| compound | space group | system | functional | remark | result |
|---|---|---|---|---|---|
| TaFrN2 | No. 15 | - | ML-DFT (r2SCAN) | - | mh* 1.6 mₑ |
| Zr(0001) on Sc2Si2O7(110) (thortveitite structure) | - | - | ML-r2SCAN+rVV10 with HSE06 band edges | - | electron barrier height 1.4 eV |
| ordered Tl2Zn0.5Cd5.5Se8O | No. 4 | cadmium on the oxygen site, in the growth that favours it most | ML-r2SCAN+rVV10 with HSE06 band edges | further charges may be stable | formation energy (EF = Eg/2) 0.9 eV |
| Ir(001) on a bixbyite-structured Sc2O3(110) substrate | - | - | ML-r2SCAN+rVV10 with HSE06 band edges | - | electron barrier height 2.7 eV |
| LaZn3P3 | Pnma | Li on Zn's site | ML-DD-RSH-CAM | further charges may be stable | (0/1−) level relative to the valence band maximum 0.0 eV |
| Mg2SnB3Pt5W | No. 127 | - | ML-DFT (r2SCAN) | - | formation energy per atom -0.4 eV per atom |
| Zn9Ge3Sb10P12 | Pmma | - | ML-r2SCAN+rVV10 | - | predicted E_gap 0.1 eV |
| Tl5AgSe4S4 | No. 5 | temperature: 300 | ML-DFT (r2SCAN) | - | isotope-pure κph at T = 300 K, averaged over directions (BTE, r2SCAN) 0.6 W/(m K) |